ML estimates for known or invented materials (not simulated directly)

We ran ML-r2SCAN+rVV10 on monoclinic Cu<sub>5</sub>SbCl<sub>12</sub> in #12 and found that its formation energy from the elements is -0.81 eV per atom.
When a vanadium atom occupying a platinum lattice site in rhombohedral Ca<sub>2</sub>Pt<sub>7</sub>O<sub>16</sub> in #148 (in the growth regime where the defect forms most readily) is calculated with ML-r2SCAN with HSE06 band edges (remark: further charges may be stable), the E<sub>form</sub> (E<sub>F</sub> at midgap) is 1.41 eV.
We ran ML-r2SCAN+rVV10 on tetragonal Ni<sub>3</sub>P(110) on top of cubic Si(100) (remark: this method failed a lab check) and found that its work of separation is 2.54 J/m2.
We ran ML-r2SCAN+rVV10 on amorphous B32C36O17Si15 at 1.457 g/cm³ (remark: a learned potential made the glass) and found that its formation energy is -0.29 eV per atom.
We ran ML-r²SCAN on tetragonal CaAg<sub>2</sub>SnS<sub>4</sub> in #121 and found that its electronic contribution to the dielectric constant from r2SCAN is 5.62.
We ran ML-HSE06 + spin-orbit coupling on the Zn<sub>0.25</sub>Mg<sub>0.75</sub>Se<sub>0.75</sub>Te<sub>0.25</sub>/In<sub>0.0625</sub>Ga<sub>0.9375</sub>As<sub>0.3125</sub>Sb<sub>0.6875</sub> heterojunction grown on GaAs(001) (remark: this method failed a lab check) and found that its conduction-band offset (In<sub>0.0625</sub>Ga<sub>0.9375</sub>As<sub>0.3125</sub>Sb<sub>0.6875</sub> minus Zn<sub>0.25</sub>Mg<sub>0.75</sub>Se<sub>0.75</sub>Te<sub>0.25</sub>) is -0.17 eV.
When amorphous Si–Y–O (24.3 at.% Si, 10.9 at.% Y and 64.9 at.% O) is calculated with ML-r²SCAN (remark: a learned potential made the glass), the estimated electronic band gap taking tail states into account is 4.73 eV.
When the (112) surface of Ca2AgSn8 in P4/mmm is calculated with an ML model of the study of adsorption in HSE06+D4 (starting from r2SCAN+rVV10's structures), the energy change on oxygen adsorption using the HSE06 hybrid functional with Grimme's D4 dispersion is 0.03 eV.